# Predictions of a model fitted to DFT (not simulated directly)

ML-r²SCAN+rVV10 gives Cs2NaGaP2 [Ibam] a Debye temperature from the mean lattice vibrational frequency of 282 K.
ML-r2SCAN gives CePdP [Pnma] a Pugh's ductility index (B/G) of 2.13.